Estimates for ideal, clean interfaces

| Formula | Method | Remark | Ideal work of separation [J/m²] |
|---|---|---|---|
| SnS(100) [Pnma] covered by Fe3Al2Si4(001) [Cmcm] | ML-predicted r²SCAN+rVV10 | this method failed a lab check: work of separation | 1.4 |
| CsN3(112) [I4/mcm] covered by WSi2(101) [I4/mmm] | ML-predicted r²SCAN+rVV10 | this method failed a lab check: work of separation | 0.8 |
| P213 PtAl(110) on R3m GeTe(11-20) | ML-predicted r²SCAN+rVV10 | this method failed a lab check: work of separation | 1.7 |
| Ag(001) on a B-terminated TaB2(0001) substrate | ML-predicted r²SCAN+rVV10 | this method has passed no lab check, and failed one on pairs that react | 2.2 |
| TaB(111) [Cmcm] covered by TaNi3(010) [Pmmn] | ML-predicted r²SCAN+rVV10 | - | 5.2 |
| NaCl(110) [Fm-3m] covered by PtO2(010) [Pnnm] | ML-predicted r²SCAN+rVV10 | - | 0.7 |
| Cu(111) on a CaTiO3(001) substrate | ML-predicted r²SCAN+rVV10 | this method failed a lab check: a work of adhesion's change between two substrates | 0.9 |
| Pnnm Zr2Se(010) on I41/amd TbVO4(100) | ML-predicted r²SCAN+rVV10 | this method failed a lab check: work of separation | 2 |
| R32 Ni3S2(10-11) on P63/mmc MoSe2(0001) | ML-predicted r²SCAN+rVV10 | this method failed a lab check: work of separation | 0.5 |
| NiAl(110) on InTaO4(−111) (wolframite structure) | ML-predicted r²SCAN+rVV10 | this method failed a lab check: a work of adhesion's change between two substrates | 1.3 |
| BaMg2As2(0001) [P-3m1] covered by HfC(100) [Fm-3m] | ML-predicted r²SCAN+rVV10 | this method failed a lab check: work of separation | 0.9 |
| P6/mmm SrPd5(10-10) on Pbca PdS2(001) | ML-predicted r²SCAN+rVV10 | this method failed a lab check: work of separation | 1.5 |
| KLuS2(10-11) [R-3m] covered by Sm2O2Se(01-11) [P-3m1] | ML-predicted r²SCAN+rVV10 | - | 0.6 |
| CaZrO3(100) [Pnma] covered by NdPt2(110) [Fd-3m] | ML-predicted r²SCAN+rVV10 | this method failed a lab check: work of separation | 1.8 |
| C2/m NbTe2(20-1) on Pnma Ni2Si(001) | ML-predicted r²SCAN+rVV10 | - | 1.3 |
| GaN(10-10) [P6_3mc] covered by Sr2Si(100) [Pnma] | ML-predicted r²SCAN+rVV10 | - | 1.6 |